Rough figures, taken from calculations and perturbed at random

The V_W defect adjacent to one N atom in place of a host Se atom in bulk 2H-WSe2 was studied in approximate HSE06, where its reaction energy gain for N_Se(-1) + v_W(0) → N_Se–v_W(-1) equals -0.3 eV.
Within approximate HSE06, the Cl_C-F_i pair in 4H-SiC (P63mc) is found to have a binding energy (attraction positive) for Cl_C(+1) + F_i(-1) → Cl_C–F_i(0) of 1.21 eV.
Within approximate HSE06, the Al_C substitutional defect with the C_i defect as its nearest neighbour in diamond is found to have a neutral complex dissociation energy of 2.65 eV.
The Be interstitial adjacent to substitutional Zn on the Ga site in wurtzite GaN was studied in approximate HSE06, where its equilibrium binding energy at the conduction band's bottom equals 1.55 eV.
Within approximate HSE06, a fluorine atom occupying an oxygen site paired with germanium in place of one gallium atom in β-Ga2O3 (C2/m) is found to have a Fermi-level-dependent binding energy at the host's own trapped hole's level of -1.12 eV.
Within approximate HSE06, the F_O-Nb_Ti pair in tetragonal SrTiO3 (remark: sensitive to the host's soft mode; the perfect host can distort, which the reference lacks) is found to have a binding energy with pair and constituents neutral of -0.38 eV.
Within approximate HSE06, tungsten substituting for hafnium paired with a V_Hf vacancy in Hf0.5Zr0.5O2 in hafnia's polar orthorhombic form, with Hf and Zr in alternate (001) planes (remark: W_Hf–v_Hf(-5) may not be converged; W_Hf–v_Hf can rearrange into a lower defect; v_Hf can rearrange into a lower defect; a level of W_Hf–v_Hf may be missing) is found to have an energy gain upon W_Hf(-1) + v_Hf(-4) → W_Hf–v_Hf(-5) of -0.78 eV.
Within approximate HSE06, substitutional Al on the Ge sublattice paired with a N atom occupying an O site in rutile GeO2 (P42/mnm) (remark: Al_Ge–N_O(+4) may not be converged; the host may rearrange around N_O(+4)) is found to have a binding energy (positive if they attract) (Al_Ge(0) + N_O(+4) → Al_Ge–N_O(+4)) of 3.37 eV.
Within approximate HSE06, Ba on Hf's site next to interstitial Li in m-HfO2 (remark: the host may rearrange around Ba_Hf–Li_i(+1); the host may rearrange around Ba_Hf(0)) is found to have a complex binding energy for total charge +1 of 0.49 eV.
The C_N-O_N complex in c-BN was studied in approximate HSE06, where its binding energy in the neutral charge state equals 4.46 eV.
Mg at a Si site paired with substitutional Ti on the Si sublattice in β-Si3N4 was studied in approximate HSE06, where its binding energy associated with Mg_Si(0) + Ti_Si(0) → Mg_Si–Ti_Si(0) equals 0.7 eV.
Within approximate HSE06, Be on In's site next to a vacancy of P in zinc-blende InP is found to have a binding energy in the neutral charge state of 2.21 eV.
Within approximate HSE06, the Cl_S-V_S complex in 2H-WS2 (P63/mmc) is found to have a binding energy (positive if they attract) (Cl_S(+1) + v_S(-1) → Cl_S–v_S(0)) of 0.33 eV.
N on O's site next to a vacancy of Cu in Cu2O (Pn-3m) was studied in approximate HSE06 (remark: the host may rearrange around v_Cu(0)), where its binding energy when E_F lies at the valence band's top equals 0.21 eV.
Within approximate HSE06, C occupying one Al site and substitutional La on the Al site side by side in α-Al2O3 (remark: C_Al–La_Al(-3) has rearranged away from the named sites; the host may rearrange around C_Al(-3)) is found to have a binding energy of the -3 complex of 1.04 eV.
Within approximate HSE06, a N atom occupying a Ge site next to Si replacing a Ge atom in α-Ge is found to have an energy lowering upon pairing, N_Ge(0) + Si_Ge(0) → N_Ge–Si_Ge(0) of 0.23 eV.
Within approximate HSE06, an extra, interstitial H atom paired with a H atom at an interstitial site in zinc-blende SiGe (F-43m) (an ordered alloy) is found to have a binding energy, neutral complex from neutral partners of 1.9 eV.
N substituting for O in the first coordination shell of Ge at a site normally held by Si in α-quartz SiO2 (P3221) was studied in approximate HSE06, where its complex binding energy, Ge_Si(0) + N_O(+1) + h⁺ → Ge_Si–N_O(+2) equals -0.17 eV.
Within approximate HSE06, the Mg_Ti-V_O complex in anatase TiO2 (I41/amd) is found to have a binding energy, neutral complex from neutral partners of 5.56 eV.
Within approximate HSE06, the nearest-neighbour configuration of a single Zn atom replacing In and Si occupying one In site in bixbyite In2O3 (Ia-3) is found to have a reaction energy gain for Si_In(+1) + Zn_In(-1) → Si_In–Zn_In(0) of 0.44 eV.
Within approximate HSE06, the nearest-neighbour pair of a single Au atom replacing Si and a single O interstitial in silicon is found to have a binding energy in the neutral charge state of 0.85 eV.
Silicon in place of one zirconium atom paired with titanium substituting for zirconium in monoclinic ZrO2 was studied in approximate HSE06 (remark: some electrons of Si_Zr–Ti_Zr(-2) may be the host's own), where its pair binding energy (Si_Zr(-1) + Ti_Zr(-1) → Si_Zr–Ti_Zr(-2)) equals 0.27 eV.
Within approximate HSE06, N on the O site next to a H atom at an interstitial site in rhombohedral LaAlO3 is found to have a defect-pair binding energy for N_O(+4) + H_i(+1) → N_O–H_i(+5) of -0.3 eV.
Within approximate HSE06, C at a site normally held by N paired with substitutional Ca on the Al site at nearest-neighbour distance in wurtzite AlN (remark: C_N–Ca_Al(+4) may not be converged) is found to have a binding energy (positive if they attract) (C_N(+3) + Ca_Al(+1) → C_N–Ca_Al(+4)) of 3.95 eV.